1. Zr2Ag/CdS(0001) metal-semiconductor junction: ML-r2SCAN with HSE06 band edges (remark: this method failed a lab check) electron Schottky barrier -0.25 eV
2. ScBaGe (111) (P4/nmm): an ML model of the study of adsorption in HSE06 (starting from r2SCAN's structures) HSE06 ΔE_ads(S) -3.17 eV
3. IrSi2Te4 (I41cd): ML-r2SCAN+rVV10 predicted band gap 0.00 eV
4. CaLiNaI4 (101) (Pnma): ML-r2SCAN+rVV10 surface formation energy 0.25 J/m²
5. junction between KTaO3 and NaSbO3 on CaTiO3(001): an ML model of a dielectric-dependent hybrid + SOC (remark: this method failed a lab check) CBM of NaSbO3 relative to KTaO3 -0.67 eV
6. Ta2SbO7 (C2/c), (11-1) surface, from the bulk band edges: ML-HSE06 ionization energy 7.48 eV
7. Ba4SnTe5 (I4): ML-r2SCAN+rVV10 bulk modulus B0 30.9 GPa
8. VMg28Li3Se32 (P-42m): ML-r2SCAN+rVV10 bulk modulus B0 46.4 GPa
9. junction between β-(InxGa1−x)2O3 (x = 0.125) and β-(AlxIn1−x)2O3 (x = 0.75) on β-Al0.75Ga1.25O3(−201): an ML model of a dielectric-dependent hybrid + SOC (remark: this method failed a lab check) VBM of β-In0.25Ga1.75O3 relative to β-Al1.5In0.5O3 0.19 eV
10. Sn7Ti3O20 (Cmmm), interstitial H atom (H_i): ML-DD-RSH-CAM (remark: further charges may be stable) transition level ε(0/+1) measured from the VBM 3.75 eV
11. AlLaSi2 (P-3m1): ML-r²SCAN bulk modulus B0 78 GPa
12. SnPt6Mg (P4/mmm): ML-r²SCAN predicted band gap 0.00 eV